Formula	Space group	Case	Theory	ΔE_f [eV]
CoSr2TeO6	R-3	neutral oxygen vacancy defect, O-rich chemical potentials	ML-r²SCAN+U	3.61
AlAuCa	Pnma	neutral aluminum vacancy defect, Al-rich chemical potentials	ML-r2SCAN	1.38
Tl3Mn2Te6H3	P-1	neutral tellurium vacancy defect, Te-rich chemical potentials	ML-r²SCAN+rVV10	0.62
MgHg3Te4	I-42m	neutral tellurium vacancy defect, Te-rich chemical potentials	ML-r²SCAN+rVV10	1.78
C4H3N3	Pc	neutral C vacancy, C-rich	ML-r2SCAN	0.26
Ba13Ra3O16	Im-3m	neutral barium vacancy defect, Ba-rich chemical potentials	ML-r2SCAN	5.89
Sr3YFeN4	P21	neutral N vacancy, N-rich	ML-r2SCAN	2.16
RaNb4O6	P4/mmm	neutral O vacancy, O-rich	ML-r2SCAN	5.91